Estimates for ideal, clean interfaces

cubic Bi12GeO20 (100)/orthorhombic K2PtS2 (001) junction by ML-estimated r²SCAN+rVV10 => work of separation 0.53 J/m²
cubic PrMg (100)/trigonal Sm2O2S (0001) junction by ML-estimated r²SCAN+rVV10 (remark: this method failed a lab check: work of separation) => work of separation 1.92 J/m²
cubic Li (111)/cubic SrO (100) junction by ML-estimated r²SCAN+rVV10 (remark: this method failed a lab check: work of separation) => work of separation 0.93 J/m²
Ir(111) on Mo2B(101) (CuAl2 structure) by ML-estimated r²SCAN+rVV10 (remark: this method has passed no lab check, and failed one on pairs that react) => work of separation 5.18 J/m²
cubic Cu (110)/hexagonal Ti3Se4 (10-10) junction by ML-estimated r²SCAN+rVV10 => work of separation 1.71 J/m²
cubic ScPd3 (100)/trigonal ZrTe2 (0001) junction by ML-estimated r²SCAN+rVV10 => work of separation 1.64 J/m²
cubic PtSn2 (110)/trigonal Ta2C (0001) junction by ML-estimated r²SCAN+rVV10 => work of separation 3.08 J/m²
hexagonal Cr2AlC (0001)/orthorhombic Sr2Si (001) junction by ML-estimated r²SCAN+rVV10 (remark: this method failed a lab check: work of separation) => work of separation 2.3 J/m²
Ce(111) on Pd2Si(10−11) (Fe2P structure) by ML-estimated r²SCAN+rVV10 (remark: this method has passed no lab check, and failed one on pairs that react) => work of separation 3.05 J/m²
Fm-3m LaTe(100) on P21212 Pd7Se4(100) by ML-estimated r²SCAN+rVV10 => work of separation 2.22 J/m²
Fm-3m Rb2TeCl6(111) on P63/mmc InSe(0001) by ML-estimated r²SCAN+rVV10 => work of separation 0.21 J/m²
hexagonal BN (0001)/triclinic CaGe2O5 (100) junction by ML-estimated r²SCAN+rVV10 => work of separation 0.35 J/m²
cubic Co2MnSi (110)/orthorhombic Ca3AsN (100) junction by ML-estimated r²SCAN+rVV10 (remark: this method failed a lab check: work of separation) => work of separation 1.38 J/m²
cubic Ir (111)/cubic Pd3Sn (111) junction by ML-estimated r²SCAN+rVV10 => work of separation 3.66 J/m²
cubic LiTl (111)/hexagonal La (0001) junction by ML-estimated r²SCAN+rVV10 => work of separation 1.7 J/m²
cubic MgPd (111)/trigonal Ba3MgNb2O9 (0001) junction by ML-estimated r²SCAN+rVV10 (remark: this method failed a lab check: work of separation) => work of separation 1.81 J/m²
tetragonal ZrS (001)/cubic V3Si (100) junction by ML-estimated r²SCAN+rVV10 => work of separation 2.22 J/m²
Im-3m Na(111) on P-3m1 CaI2(0001) by ML-estimated r²SCAN+rVV10 (remark: this method failed a lab check: work of separation) => work of separation 0.15 J/m²
Fm-3m K2Se(110) on Fm-3m SnTe(110) by ML-estimated r²SCAN+rVV10 => work of separation 0.46 J/m²
cubic Sr3SnO (100)/rhombohedral Sb2Te2Se (0001) junction by ML-estimated r²SCAN+rVV10 (remark: this method failed a lab check: work of separation) => work of separation 1.11 J/m²
orthorhombic W2C (010)/orthorhombic Cu3Al (100) junction by ML-estimated r²SCAN+rVV10 => work of separation 4.02 J/m²
Fm-3m TbTe(100) on Fm-3m Ir(100) by ML-estimated r²SCAN+rVV10 => work of separation 3.2 J/m²
Fddd Ag2SO4(011) on F-43m CdS(110) by ML-estimated r²SCAN+rVV10 => work of separation 0.94 J/m²
orthorhombic Ni2Si (100)/cubic YZn (111) junction by ML-estimated r²SCAN+rVV10 => work of separation 3.54 J/m²
tetragonal TiAl (001)/cubic GaAs (100) junction by ML-estimated r²SCAN+rVV10 (remark: this method failed a lab check: work of separation) => work of separation 3.69 J/m²
cubic Au (111)/cubic GaAs (110) junction by ML-estimated r²SCAN+rVV10 (remark: this method failed a lab check: work of separation) => work of separation 1.16 J/m²
Fm-3m Co2MnAl(100) on Fm-3m K2Te(110) by ML-estimated r²SCAN+rVV10 (remark: this method failed a lab check: work of separation) => work of separation 0.91 J/m²
Im-3m Nb(110) on F-43m TiNiSn(100) by ML-estimated r²SCAN+rVV10 (remark: this method failed a lab check: work of separation) => work of separation 3.35 J/m²
hexagonal NiSb (10-11)/hexagonal InN (11-20) junction by ML-estimated r²SCAN+rVV10 (remark: this method failed a lab check: work of separation) => work of separation 1.83 J/m²
Fm-3m Ir(111) on I4/mmm TiAl3(001) by ML-estimated r²SCAN+rVV10 => work of separation 5.35 J/m²
tetragonal Ti5Te4 (110)/tetragonal TaP (001) junction by ML-estimated r²SCAN+rVV10 => work of separation 2.33 J/m²
hexagonal MoP (10-10)/cubic ZrN (100) junction by ML-estimated r²SCAN+rVV10 => work of separation 2.98 J/m²